# Properties predicted by machine learning for materials that may not exist (not calculations)

Calculations on Ge<sub>25</sub>Sb<sub>27</sub>S<sub>48</sub> glass with ML-r2SCAN+D3 (remark: a learned potential made the glass) yield an estimated band gap (tail states excluded) of 1.50 eV.

With ML-HSE, we obtain for Si<sub>0.67</sub>Al<sub>0.33</sub>O<sub>1.335</sub>N<sub>0.334</sub> glass (remark: a learned potential made the glass) an estimated electronic band gap taking tail states into account of 4.86 eV.

Calculations on Si<sub>0.71</sub>Sc<sub>0.29</sub>O<sub>1.641</sub>N<sub>0.143</sub> glass with ML-r²SCAN (remark: a learned potential made the glass) yield an estimated electronic band gap taking tail states into account of 3.70 eV.

With ML-HSE, we obtain for amorphous Ta55Si24Y21 oxide (remark: a learned potential made the glass) an estimated electronic band gap taking tail states into account of 4.91 eV.

With ML-HSE, we obtain for amorphous As27Si5Se58Te10 (remark: a learned potential made the glass) an estimated band gap (tail states excluded) of 2.10 eV.

With ML-r²SCAN, we obtain for 75.8SiO<sub>2</sub>–14.3Al<sub>2</sub>O<sub>3</sub>–9.9La<sub>2</sub>O<sub>3</sub> glass (mol%) (remark: a learned potential made the glass) an estimated electronic band gap taking tail states into account of 4.36 eV.

Calculations on 48SiO<sub>2</sub>–44SrO–8TiO<sub>2</sub> glass (mol%) with ML-HSE (remark: a learned potential made the glass) yield an estimated electronic band gap taking tail states into account of 4.79 eV.

With ML-HSE, we obtain for amorphous Al50Mg21La15Si14 oxide (remark: a learned potential made the glass) an estimated electronic band gap taking tail states into account of 5.28 eV.

With ML-r²SCAN, we obtain for 81SiO<sub>2</sub>–11.9Sc<sub>2</sub>O<sub>3</sub>–7.1Y<sub>2</sub>O<sub>3</sub> glass (mol%) (remark: a learned potential made the glass) an estimated electronic band gap taking tail states into account of 4.50 eV.

With ML-HSE, we obtain for Y<sub>0.42</sub>Si<sub>0.32</sub>Ta<sub>0.26</sub>O<sub>1.28</sub>N<sub>0.427</sub> glass (remark: a learned potential made the glass) an estimated electronic band gap taking tail states into account of 3.95 eV.

With ML-r²SCAN, we obtain for Sc<sub>0.48</sub>Ge<sub>0.35</sub>La<sub>0.17</sub>O<sub>1.303</sub>N<sub>0.248</sub> glass (remark: a learned potential made the glass) an estimated electronic band gap taking tail states into account of 3.25 eV.

With ML-HSE, we obtain for Ga<sub>0.62</sub>Ti<sub>0.38</sub>O<sub>1.293</sub>N<sub>0.265</sub> glass (remark: a learned potential made the glass) an estimated electronic band gap taking tail states into account of 3.49 eV.

Calculations on Si<sub>57</sub>Te<sub>11</sub>Se<sub>32</sub> glass with ML-HSE (remark: a learned potential made the glass) yield an estimated band gap (tail states excluded) of 2.09 eV.

Calculations on Si<sub>0.69</sub>Mg<sub>0.16</sub>Sr<sub>0.15</sub>O<sub>1.449</sub>N<sub>0.161</sub> glass with ML-r²SCAN (remark: a learned potential made the glass) yield an estimated electronic band gap taking tail states into account of 3.81 eV.

With ML-r²SCAN, we obtain for amorphous Mg56Si24Ti20 oxide (remark: a learned potential made the glass) an estimated electronic band gap taking tail states into account of 3.36 eV.

With ML-HSE, we obtain for Ge<sub>40</sub>As<sub>9</sub>Se<sub>33</sub>S<sub>18</sub> glass (remark: a learned potential made the glass) an estimated band gap (tail states excluded) of 1.99 eV.